Properties predicted by machine learning for known or invented materials (not simulated directly)

Calculations on V deposited on GaN(0001) with ML-r2SCAN with HSE06 band edges (remark: this method failed a lab check) yield an electron barrier of 0.45 eV.